| crystal | space group | theory | ionization energy [eV] |
|---|---|---|---|
| Ga2CuLiS4(102) surface | I-42m | ML-r2SCAN meta-GGA | 5.37 |